# Neural-network predictions for possibly hypothetical materials (not first-principles results)

compound  symmetry  system  method  κ_L (isotopically pure) [W/mK]
Cs3Rb3GaFeO6  R3  at 300 K  ML-r2SCAN+U  0.66